# Values estimated by a neural network for real and hypothetical materials

formula	symmetry	system	method	remark	result
Mg2PtAl	F-43m	(100) surface	ML-RPBE	-	adsorption energy of C by RPBE 3.42 eV
triclinic C₁₄H₁₇N₅O	P1̄, triclinic	-	ML-r2SCAN+rVV10	-	energy of formation -0.08 eV/atom
cubic Laves phase PrPt₂(100) on top of cubic Cu₃Au(110)	-	-	ML-r2SCAN+rVV10	this method failed a lab check	work of separation 3.09 J/m²
HfO₂/crystalline Ir₃Hf interface	-	-	ML-r2SCAN	a learned potential made the glass	unrelaxed work of separation 3.33 J/m²
CoAl(110)/scheelite-structured CaWO₄(001) stack	-	-	ML-r2SCAN+rVV10	this method failed a lab check	work of separation 0.69 J/m²
monoclinic Zr₅O₂ (110)	C2/c, monoclinic	-	ML-r2SCAN	-	surface energy 1.89 J/m2
rhombohedral KCu₃S₂	R3̄m, rhombohedral	-	ML-r2SCAN+rVV10	-	shear modulus 11.2 GPa
orthorhombic YGe₃(010)/rhombohedral CuInO₂(011̄2)	-	-	ML-r2SCAN+rVV10 with HSE06 band edges	this method failed a lab check	electron barrier 0.04 eV
tetragonal KTlCdF₄	I4mm, tetragonal	Fᵢ defect	ML-r2SCAN with HSE06 band edges	further charges may be stable	transition level above valence band (0/-1) 1.23 eV
Gd3CuSiS7	P63	-	ML-HSE06	-	estimated band gap 2.72 eV
monoclinic Ag₂Cu₂Ga₅	C2/m, monoclinic	-	ML-r2SCAN	-	plasma frequency 6.32 eV
MgZnO2	P21/c	(11-1) surface	ML-r2SCAN	-	ionization energy 5.61 eV
orthorhombic LiBe₄BN₄	Pmmn, orthorhombic	at 300 K	ML-r2SCAN	-	isotopically pure lattice thermal conductivity 28.2 W/(m K)
tetragonal Mg₂Be₂SnGe (112)	P4̄m2, tetragonal	-	ML-r2SCAN+rVV10	-	work function 4.13 eV
monoclinic La₄N₂Se₃	C2/c, monoclinic	I_{Se} defect	ML-HSE06	further charges may be stable	transition level above valence band (+1/0) 2.39 eV
monoclinic C₂₄H₂₀CaN₁₀O₆	Cc, monoclinic	-	ML-r2SCAN+rVV10	-	energy of formation -0.22 eV/atom